Estimated by a model fitted to DFT

According to ML-r2SCAN meta-GGA, diffusion of silicon-site strontium via silicon vacancies in 4H-silicon carbide in P63mc (+2 charge state) has a migration barrier of 4.74 eV.